However they are worded, all statements below give machine-learned estimates of the named method's results, not calculations or measurements. Some random noise has been added.

Here the relaxed work of separation (impurity left on the energetically preferred surface) for the W(110)/IrO<sub>2</sub>(100) interface with 7.1 atoms of hydrogen per square nanometre (remark: this method has passed no lab check, and failed one on pairs that react) is given by surrogate r²SCAN+rVV10 as 3.6 J m-2.
The surrogate r²SCAN value of the interfacial work of separation for the Sn(100)-on-β-gallia-structured Ga<sub>2</sub>O<sub>3</sub>(100) interface carrying zirconium at 4.9 atoms per nm² (remark: not checked against measurements) is 1.0 J m-2.
At the surrogate r²SCAN+rVV10 level, the separation energy per unit area (after relaxation, impurity kept on the side that minimizes the energy) for an interface holding an amount of boron equivalent to 0.44 ML between Pd(001) and Y<sub>2</sub>SiO<sub>5</sub>(-111) (remark: this method failed a lab check: a work of adhesion's change between two substrates) is 1.2 J m-2.
The predicted interfacial work of separation for NiAl(110) bonded to MoSi<sub>2</sub>(001) with 13.0 atoms/nm² of carbon in between (remark: not checked against measurements), using surrogate r²SCAN, is 1.00 J m-2.
Next is the Al<sub>3</sub>Sc(111)-on-B-terminated VB<sub>2</sub>(0001) interface carrying 5.2 boron atoms per square nanometre (remark: not checked against measurements), where surrogate r²SCAN puts the relaxed separation work (lower of the values for leaving the impurity on the film or on the substrate) at 2.3 J m-2.
The predicted relaxed adhesion energy (work per area to split the interface, minimized over which surface keeps the impurity) for the Fe(110)/BaO-terminated BaSnO<sub>3</sub>(001) interface with an amount of chlorine equivalent to 1/2 ML (remark: this method failed a lab check: a work of adhesion's change between two substrates), using surrogate r²SCAN+rVV10, is 0.66 J m-2.
If you need the film-substrate work of separation (including relaxation, with the impurity remaining on the surface where it is more stable) for the Au(111)/OsO<sub>2</sub>(110) interface after the addition of carbon at 0.17 monolayer coverage (remark: not checked against measurements), surrogate r²SCAN gives 0.3 J m-2.
Modelling the W(110)-on-Sc<sub>2</sub>O<sub>3</sub>(110) interface carrying 8.8 nitrogen atoms per square nanometre (remark: not checked against measurements) with surrogate r²SCAN, one finds that the relaxed adhesion energy (work per area to split the interface, minimized over which surface keeps the impurity) is 1.1 J m-2.
In surrogate r²SCAN, the relaxed interfacial work of separation associated with Sc(0001) on MgAl<sub>2</sub>O<sub>4</sub>(001) with an amount of fluorine equivalent to 0.80 ML between them (remark: not checked against measurements) is 0.17 J m-2.
Modelling RuAl(110) in contact with MoB<sub>2</sub>(10-14) across an interface containing 5.3e14 atoms/cm² of magnesium (remark: not checked against measurements) with surrogate r²SCAN, one finds that the work of separation (relaxed separated slabs minus the joined interface, per unit area, with the impurity on its preferred side) is about 1.7 J m-2.
The film-substrate work of separation (including relaxation, with the impurity remaining on the surface where it is more stable) obtained with surrogate r²SCAN for an interface holding sulfur at a dose of 2.6e14 cm^-2 between Pd(111) and polar orthorhombic hafnia-structured ZrO<sub>2</sub>(210) (remark: not checked against measurements) is about 0.43 J m-2.
With surrogate r²SCAN, the relaxed separation energy per unit area for In(101) on N-terminated Ta<sub>2</sub>N(-12-11) with 7.8e14 atoms/cm² of sulfur between them (remark: not checked against measurements) is about 0.17 J m-2.
With exchange and correlation described by surrogate r²SCAN, the relaxed separation energy per unit area for Au(111) in contact with AlF<sub>3</sub>(11-20) across an interface containing boron at an areal density of 12.3 nm^-2 (remark: not checked against measurements) is 0.1 J m-2.
For the work of separation of Sb(0001)/NiSi(011) with 1.1e15 atoms/cm² of boron between film and substrate (remark: this method has passed no lab check, and failed one on pairs that react), surrogate r²SCAN+rVV10 yields 0.6 J m-2.
Question: For an overlayer of Ir(111) on Al-terminated Ti<sub>3</sub>AlC<sub>2</sub>(0001) with 14.1 atoms of oxygen per square nanometre at the buried interface (remark: this method has passed no lab check, and failed one on pairs that react), what is the separation energy per unit area (after relaxation, impurity kept on the side that minimizes the energy) in surrogate r²SCAN+rVV10? Answer: about 3.4 J m-2.
When an overlayer of Zn(0001) on C-terminated WC(0001) with oxygen at a coverage of 0.22 ML at the buried interface (remark: this method has passed no lab check, and failed one on pairs that react) is treated with surrogate r²SCAN+rVV10, the relaxed work of separation (cost per unit area of detaching the film, with the impurity on the more favourable face) is about 2.5 J m-2.
